Learned estimates of DFT results (not simulated directly).

Formula	Space group	System	Method	Remark	Result
KNbxSb1−xO3 (x = 0.5)/YxBi1−xScO3 (x = 0.5) heterojunction on a (001) Ba0.5Sr0.5Hf0.25Sn0.75O3 substrate	-	-	an ML model of a dielectric-dependent hybrid + spin-orbit coupling	this method failed a lab check	hole barrier from the first layer into the second -0.90 eV
V6SnSe	Pm-3	-	ML-r²SCAN+rVV10	-	shear modulus 92 GPa
VSb2 on top of GaP (100)	-	-	ML-DFT-r2SCAN	-	interface energy 0.89 J/m²
glassy Si–As–S (4 at.% Si, 31 at.% As and 65 at.% S)	-	-	ML-DFT-HSE06	a learned potential made the glass	predicted gap without tail states 2.85 eV
glassy Ge–Sb–Se (16 at.% Ge, 8 at.% Sb and 76 at.% Se)	-	-	an ML model of a learned potential	-	density 4.25 g/cm³
In0.4375Ga0.5625As0.125P0.875/InAs1−xPx (x = 0.9375) heterojunction on a (001) GaAs substrate	-	-	ML-HSE06 + spin-orbit coupling	this method failed a lab check	hole barrier from the first layer into the second -0.15 eV
largely disordered IrPb on top of a-HfO2	-	-	ML-DFT-r2SCAN	a learned potential made the glass; this method failed a lab check	effective work function 4.30 eV
Cr2O5 (dichromium pentoxide)	Cmcm	(130) facet	ML-r²SCAN+U+rVV10	-	ionization energy 7.25 eV